{"formula": "YCoP", "sg": "P63/mmc", "xc": "ML-r²SCAN", "product of resistivity and electron mean free path along the least favourable axis [×10⁻¹⁶ Ω m²]": 36.0}
{"formula": "C14H17NO3S", "sg": "P2_1", "xc": "ML-r2SCAN shifted to the HSE06 gap", "Abbe number V_d": 30.9}
{"formula": "glassy Ca75Ti25", "xc": "ML-r²SCAN", "remark": "a learned potential made the glass", "mean coordination number": 12.2}
{"formula": "MoGa2O5", "sg": "C2/m", "case": "at 300 K", "xc": "ML-r²SCAN", "τ_median of heat-conducting phonons [ps]": 10.3}
{"formula": "CuYBaTe2S", "sg": "Cmcm", "xc": "ML-r2SCAN and r2SCAN+rVV10", "wavenumber of the highest-lying longitudinal polar phonon [1/cm]": 283}
{"formula": "Zn(ClO3)2", "sg": "P21", "xc": "ML-r²SCAN", "largest squared thickness coupling factor [%]": 5.25}
{"formula": "Ga2Ni11Ge2S6", "sg": "I-4m2", "xc": "ML-r²SCAN", "bare Drude plasma energy [eV]": 2.41}
{"formula": "MgCu2GeTe4", "sg": "Pmn2_1", "xc": "ML-r²SCAN", "ε_ion": 1.69}
{"formula": "CrSr2AsO6", "sg": "P2_1/m", "xc": "ML-r2SCAN+U and HSE06", "frequency ω of the strongest infrared-active mode [1/cm]": 363}
{"formula": "BiY4CaSe4", "sg": "F-43m", "xc": "ML-r2SCAN+rVV10", "DOS at the Fermi level [per eV per atom]": 0.385}
{"formula": "Hg4BO4N", "sg": "Cmc2_1", "xc": "ML-HSE06", "predicted direct gap E_g^dir [eV]": 1.67}
{"formula": "GaAgAs2O7", "sg": "C2", "xc": "ML-r²SCAN", "predicted dE_g/d ln V [eV]": -2.19}